# Output of a DFT surrogate for real and hypothetical materials

ML-r2SCAN+rVV10 with HSE06 band edges gives Os (0001) in contact with KTaO3 (110) an electron barrier of 0.00 eV.
ML-HSE06 with spin–orbit coupling predicts that a Ge0.40625Si0.59375/InP heterostructure, coherently strained to (001)-oriented In0.25Al0.75As (remark: this method failed a lab check) has an electron barrier from the first layer into the second of 0.26 eV.